formula; space group; case; method; remark; result
a-ZrO2–CrTi interface, with 4.5 O/nm² at the interface; -; -; ML-r2SCAN meta-GGA; "a learned potential made the glass; this method failed a lab check"; effective work function (EWF) 3.69 eV
NiCoF4; Cmc21; (010) surface; ML-r2SCAN meta-GGA; -; valence band maximum below the vacuum level 5.95 eV
GaAl14Ge; Amm2; -; ML-r2SCAN meta-GGA; -; intraband plasma frequency 9.03 eV
β-AlGaO3–β-(InxGa1−x)2O3 (x = 0.125) heterointerface, (001) orientation, at the in-plane lattice constant of β-Al1.25In0.5Ga0.25O3; -; -; an ML model of a dielectric-dependent hybrid + SOC; this method failed a lab check; CBM of β-In0.25Ga1.75O3 relative to β-AlGaO3 -1.03 eV
Cd3ZnMg2S6; I-42d; -; ML-r²SCAN+rVV10; -; rigidity modulus 20.0 GPa
CoSn2 contact to AlGaAs2(110); -; -; ML-r2SCAN meta-GGA; -; interface energy 0.79 J m⁻²
Cr2TiN2; Pm; -; ML-r2SCAN meta-GGA; -; intraband plasma frequency 2.02 eV
FrCr5Ag6Ge3Se17; P4/mmm; -; ML-r²SCAN and r²SCAN+rVV10; -; ε_∞ 9.6
Ge–Si0.125Ge0.84375Sn0.03125 heterointerface, (001) orientation, at the in-plane lattice constant of Si0.03125Ge0.96875; -; -; ML-HSE06 + SOC; this method failed a lab check; CBM of Si0.125Ge0.84375Sn0.03125 relative to Ge 0.02 eV
La2Be2SiO7; P-421m; -; ML-r2SCAN meta-GGA; -; ε_∞ 3.54
Mg2HgTe3; Cmc2_1; temperature: 300; ML-r2SCAN meta-GGA; -; average LTC at 300 K excluding isotope scattering, from r2SCAN Boltzmann transport calculations 1.33 W m-1 K-1
Ti2Pt3Al5; Ibam; (1 0 1) surface; ML-RPBE; -; adsorption energy of OH calculated with the RPBE functional -1.41 eV
KNa2La3Si3; Pma2; -; ML-r2SCAN meta-GGA; -; intraband plasma frequency 0.31 eV
amorphous Al66Si30Nb4 oxide; -; -; ML-r²SCAN with HSE06's shift; "a learned potential made the glass; this method failed a lab check"; estimated Tauc gap energy E_T 4.84 eV
interface between Pt3Sn(111) and TaN(10−11) (ε-TaN structure); -; -; ML-r²SCAN+rVV10; this method failed a lab check; work of separation 3.14 J m⁻²
amorphous silicon boron aluminum oxide (Si0.74B0.16Al0.1O1.87); -; -; ML-r²SCAN with HSE06's shift; "a learned potential made the glass; this method failed a lab check"; estimated Tauc gap energy E_T 7.66 eV